* WB(110)/Zn(0001) interface: ML-r2SCAN+rVV10 (remark: this method failed a lab check) work of separation 1.99 J m⁻²
* tetragonal AgPa₂ (P4₂/mnm), (221) surface plane: ML-r²SCAN specific surface energy 1.47 J m⁻²
* Tl5Nb2Se4Cl9 (Immm), Cl vacancy: ML-DD-RSH-CAM (remark: further charges may be stable) ε(+/0) − Ev 1.23 eV
* α-SrBr₂(001) deposited on stannite-type Ag₂ZnSnS₄(001): ML-r2SCAN+rVV10 with HSE06 band edges valence band offset of SrBr₂ with respect to Ag₂ZnSnS₄ -1.52 eV
* cubic Na₂S(111) deposited on triclinic HfZrO₄(101) [baddeleyite (-101)]: ML-r2SCAN+rVV10 with HSE06 band edges valence band offset of Na₂S with respect to HfZrO₄ 1.14 eV
* Pd2CdF8 (I422): ML-r²SCAN average electron effective mass 3.1 m0
* monoclinic La₂Rh₂Sc₃ (C2/m), (31-2) surface plane: ML-r²SCAN workfunction 3.12 eV
* tetragonal CoNa₅O₂Se (P4/mmm), O vacancy defect (v_{O}), in the growth that favours it most: ML-r2SCAN with HSE06 band edges (remark: further charges may be stable) formation energy for EF in the middle of the band gap 1.64 eV